Surrogate-model predictions

Compound; Case; Functional; Remark; Result
zinc-blende GaAs; Si occupying one As site adjacent to interstitial K; surrogate HSE06; -; binding energy at E_F = the valence band's top 0.39 eV
zinc-blende ZnS; substitutional manganese on the zinc sublattice next to an iron interstitial; surrogate HSE06; shallow levels aren't counted; ε(+2/+1) − E_V 0.74 eV